Estimates for ideal, clean interfaces

Q: What does surrogate r2SCAN+rVV10 give for Sr(001) in contact with BaF<sub>2</sub>(111) (fluorite structure) (remark: this method failed a lab check: a work of adhesion's change between two substrates)?
A: The ideal work of separation (W<sub>sep</sub>) is 0.5 J/m².

Task: estimate the surrogate r2SCAN+rVV10 result for ScTaO<sub>4</sub>(010)/t-HfO<sub>2</sub>(100).
Answer: separation work 1.92 J/m²

Q: What does surrogate r2SCAN+rVV10 give for Mo<sub>2</sub>B(001)/SrZn<sub>2</sub>P<sub>2</sub>(10-11) (remark: this method failed a lab check: work of separation)?
A: The separation work is 2.2 J/m².

Q: What does surrogate r2SCAN+rVV10 give for Ba(110) in contact with V<sub>2</sub>C(111) (ζ-Fe2N structure) (remark: this method has passed no lab check, and failed one on pairs that react)?
A: The ideal work of separation (W<sub>sep</sub>) is 1.85 J/m².